Neural-network predictions:

amorphous Mg54Al30Sb16 oxide / an ML model of a learned potential / density (d) 3.4 g/cm³
hexagonal H15C13N2O6 [#176] / ML-DFT (r2SCAN) / total (electronic + ionic) dielectric constant 4.1
hexagonal Ba6ZnCu3Ge2 [#174] / ML-DFT (r2SCAN) / Drude plasma energy ħΩ_p 1.7 eV
rhombohedral Sr2CuZr16 [#160] / ML-DFT (r2SCAN) / Drude plasma energy ħΩ_p 1.9 eV